Estimates from a network trained on simulations for materials that may not exist:

| formula | method | remark | work of separation per unit area [J/m^2] |
|---|---|---|---|
| SrCN₂(01-12) [R-3m]/B₆O(10-11) [R-3m] stack | ML-r²SCAN+rVV10 | this method failed a lab check | 1.71 |
| CuI(110) [F-43m]/ScAlN₂(010) [Pmc2₁] [wurtzite (10-10)] stack | ML-r²SCAN+rVV10 | this method failed a lab check | 1.12 |